Surrogate-model predictions

ML-estimated r2SCAN+rVV10 gives P63/mmc PdTe(10-10) on P4132 Ta3Al2C(110) a work of separation of 2.88 J/m².
ML-estimated r2SCAN+rVV10 gives cubic ZnGa2O4(111) covered by cubic YB6(111) (remark: this method failed a lab check: work of separation) a work of separation of 2.24 J/m².